Estimates, from a fitted model

For each compound: ML-estimated static dielectric constant; ML-estimated electronic dielectric constant; ML-estimated fusion temperature [K]
barium strontium titanium oxide Ba0.82Sr0.18TiO3 (P4mm): 591 5.3 1872
niobium iron cobalt oxide Nb2Fe0.5Co3.5O9: 18.8 5.1 1622
Ca0.99Ba0.01Co0.92Al0.16Si1.92O6: 8.4 2.96 1657
strontium indium arsenide Sr3In2As4: 16.4 9.7 1478
IF3 (Cmc21): 5.5 2.92 351
LiH2AsO2: 5.1 2.66 557
Ir2MgO7Sr2: 16.4 8.6 1737
BiNb3Sr3C3O15: 27.5 4.18 1393